Source of all values: a machine-learned model estimating the named method's output, not calculations or measurements. Some random noise has been added.

In the case of the arsenic-on-Si substitution where TiCu meets silicon (001) (remark: an idealized interface), the segregation energy per dopant atom from ML-DFT-r2SCAN is -0.7 eV.
Our ML-DFT-r2SCAN estimate of the segregation energy (best interface site versus semiconductor bulk, negative values favour pile-up) for the Cl_i defect at the plane of contact between barium monogermanide (relaxed from COD 2311050) and silicon (111) (remark: an idealized interface) is about -6.4 eV.
For the molybdenum interstitial at the buried interface of zirconium monosilicide (FeB type)-covered silicon (110) (remark: an idealized interface), the interfacial segregation energy (energy at the preferred interface site, taking the semiconductor interior as zero) at the ML-DFT-r2SCAN level of theory is -2.6 eV.
Evaluating the segregation energy (minimum dopant energy over interface sites minus its energy within the semiconductor) for substitutional carbon on the Si site at the silicon (001) face beneath a layer of vanadium nitride (rock salt) (remark: an idealized interface) with ML-DFT-r2SCAN gives about -1.22 eV.
The best-site segregation energy (interface minus semiconductor interior) that ML-DFT-r2SCAN assigns to the titanium interstitial located at the germanium (111)/dinickel phosphide boundary (remark: an idealized interface) is about -3.96 eV.
Using ML-DFT-r2SCAN, we find that the segregation energy for interstitial sulfur at the interface between tungsten carbide and silicon (111) (remark: an idealized interface) is about -1.64 eV.
ML-DFT-r2SCAN | one zinc atom in place of a host Si atom where palladium (fcc) meets silicon (111) (remark: an idealized interface) | segregation energy (minimum dopant energy over interface sites minus its energy within the semiconductor) | -1.6 eV
Based on ML-DFT-r2SCAN, the solute segregation energy (energy with the dopant at its preferred interface site less that with it in the semiconductor) for the ScPt<sub>3</sub> (relaxed from COD 1523300)/silicon (001) interface with a substitutional bismuth atom (remark: an idealized interface) is estimated at -1.31 eV.
The predicted bulk-to-interface transfer energy (dopant energy at the best interface site minus that in the semiconductor) for interstitial chlorine at the buried interface of ScPt<sub>3</sub> (relaxed from COD 1523300)-covered silicon (001) (remark: an idealized interface), using ML-DFT-r2SCAN, is about -3.1 eV.
